A fitted model's guesses for known or invented materials (not first-principles results)

compound	space group	method	work function φ [eV]
tetragonal AlGeRu2 (103) surface	P4/mmm, No. 123	ML-r2SCAN	4.6
orthorhombic Ni3Ta (103) surface	Immm, No. 71	ML-r2SCAN	4.7